Rough figures, taken from calculations and perturbed at random

{"compound": "bulk 2H-MoS2", "system": "Cl occupying one S site adjacent to the Cl_S substitutional defect", "method": "approximate HSE06", "remark": "at or just beyond a band edge in HSE06", "0/-1 level relative to the VBM [eV]": 1.4}
{"compound": "wurtzite AlN", "space_group": "P63mc", "system": "Ti occupying one Al site and Li substituting for Al on neighbouring sites", "method": "approximate HSE06", "E(0/-1) − E_VBM [eV]": 0.85}
{"compound": "monoclinic Ga2O3", "system": "nearest-neighbour configuration of a single Zn atom replacing Ga and the Mg-on-Ga substitution", "method": "approximate HSE06", "ε(-1/-2) − E_V [eV]": 2.2}
{"compound": "rutile SnO2", "system": "nearest-neighbor pair of a H_i interstitial and a nitrogen atom occupying an oxygen site", "method": "approximate HSE06", "E(+2/+1) − E_VBM [eV]": 0.38}
{"compound": "zinc-blende ZnTe", "system": "Cl on Te's site next to Cl on Te's site", "method": "approximate HSE06", "remark": "the host may rearrange around Cl_Te–Cl_Te(0)", "E(+2/0) − E_VBM [eV]": 1.43}
{"compound": "hexagonal La2O3", "space_group": "P-3m1", "system": "vacancy of La next to a vacancy of O", "method": "approximate HSE06", "remark": "the host may rearrange around v_La–v_O(+2); a lower state of v_La–v_O(+2) may be missing; the host may rearrange around v_La–v_O(+1)", "location of ε(+2/+1) above the valence band edge [eV]": 0.71}
{"compound": "monoclinic ZrO2", "system": "Al_Zr-Si_Zr pair", "method": "approximate HSE06", "E(0/-1) − E_VBM [eV]": 0.99}
{"compound": "4H-SiC", "space_group": "P63mc", "system": "Ga_Si-O_C complex", "method": "approximate HSE06", "E(+1/0) − E_VBM [eV]": 3.07}
{"compound": "Hf0.5Zr0.5O2 in hafnia's polar orthorhombic form, with Hf and Zr in alternate (001) planes", "system": "complex of substitutional La on the Hf sublattice and Ta at a Hf site", "method": "approximate HSE06", "thermodynamic -1/-2 level above the valence band [eV]": 4.72}
{"compound": "baddeleyite-type HfO2", "system": "N_O-F_i complex", "method": "approximate HSE06", "remark": "N_O–F_i(+2) can rearrange into a lower defect; the host may rearrange around N_O–F_i(+2); N_O–F_i(0) can rearrange into a lower defect; N_O–F_i can rearrange into a lower defect", "transition level above valence band (+2/0) [eV]": 1.75}
{"compound": "diamond-cubic Ge", "system": "V_Ge vacancy", "method": "approximate HSE06", "remark": "at or just beyond a band edge in HSE06", "ε(+1/0) − E_V [eV]": 0.08}
{"compound": "hafnon (HfSiO4)", "system": "Ti on Hf's site next to a vacancy of O", "method": "approximate HSE06", "location of ε(+2/+1) above the valence band edge [eV]": 2.91}